Estimated by a model fitted to DFT

FeNi3(110) [Pm-3m] with a CoGa(111) [Pm-3m] overlayer | estimated r2SCAN+rVV10 | work of separation: 4.74 J/m2
Pt(001)/Li3PO4(010) stack | estimated r2SCAN+rVV10 (remark: this method failed a lab check: a work of adhesion's change between two substrates) | work of separation: 0.76 J/m2
V6Si5(010) [Ibam] with a Hf3Si2(100) [P4/mbm] overlayer | estimated r2SCAN+rVV10 | work of separation: 4.01 J/m2
K2MgH4(001) [I4/mmm] with a Ti(10-11) [P63/mmc] overlayer | estimated r2SCAN+rVV10 (remark: this method failed a lab check: work of separation) | work of separation: 0.89 J/m2
Ni3Si(111) [Pm-3m] with a SiTe2(0001) [P-3m1] overlayer | estimated r2SCAN+rVV10 | work of separation: 1.53 J/m2
SrMg2N2(0001) [P-3m1] with a ScNi2(111) [Fd-3m] overlayer | estimated r2SCAN+rVV10 (remark: this method failed a lab check: work of separation) | work of separation: 1.84 J/m2
RbTmO2(10-14) [R-3m] with a Cu6Sn5(100) [C2/c] overlayer | estimated r2SCAN+rVV10 (remark: this method failed a lab check: work of separation) | work of separation: 0.92 J/m2
TiH2(101) [I4/mmm] with a MgAu(111) [Pm-3m] overlayer | estimated r2SCAN+rVV10 | work of separation: 1.48 J/m2
Al2O3(0001) [R-3c] with a Ti2GaC(0001) [P63/mmc] overlayer | estimated r2SCAN+rVV10 (remark: this method failed a lab check: work of separation) | work of separation: 2.01 J/m2
ScAl3(100) [Pm-3m] with a ScPt3(111) [Pm-3m] overlayer | estimated r2SCAN+rVV10 | work of separation: 3.98 J/m2
PtSi(011) [Pnma] with a Tc(10-11) [P63/mmc] overlayer | estimated r2SCAN+rVV10 | work of separation: 3.91 J/m2
Cmcm FeAl6(111) on Fm-3m BaTe(100) | estimated r2SCAN+rVV10 (remark: this method failed a lab check: work of separation) | work of separation: 0.73 J/m2
Nb4O5(201) [P42/nmc] with a Mo3Ge(111) [Pm-3n] overlayer | estimated r2SCAN+rVV10 | work of separation: 2.96 J/m2
DyH2(111) [Fm-3m] with a BaAg2(011) [Imma] overlayer | estimated r2SCAN+rVV10 | work of separation: 1.06 J/m2
BeSiN2(100) [Pna21] with a HgIn(10-14) [R-3m] overlayer | estimated r2SCAN+rVV10 (remark: this method failed a lab check: work of separation) | work of separation: 1.37 J/m2
Fm-3m Rh2P(100) on I4/m Ba2CaWO6(110) | estimated r2SCAN+rVV10 (remark: this method failed a lab check: work of separation) | work of separation: 1.74 J/m2